formula	method	remark	result
F-43m ScNiSb(110) on Pbcn AlTaO4(001)	ML-r²SCAN+rVV10 with HSE06 band edges	-	barrier height for holes going from ScNiSb to AlTaO<sub>4</sub> 4.5 eV
amorphous La<sub>27.1</sub>Li<sub>14.7</sub>B<sub>4.1</sub>O<sub>54.1</sub>	ML-r²SCAN+rVV10	a learned potential made the glass	mass density 5.4 g cm⁻³